These calculated values have been blurred a little, so none is exact

At the approximate HSE06 level, Ge on La's site next to interstitial H in hexagonal La2O3 (remark: the host may rearrange around Ge_La–H_i(-2)) shows a reaction energy gain for Ge_La(-1) + H_i(-1) → Ge_La–H_i(-2) of -0.14 eV.
At the approximate HSE06 level, the nearest-neighbour configuration of the La_Hf substitutional defect and a single W atom replacing Hf in monoclinic HfO2 (space group P21/c) (remark: some electrons of La_Hf–W_Hf(-4) may be the host's own) shows an energy of the -2/-4 transition below the conduction band bottom of 0.38 eV.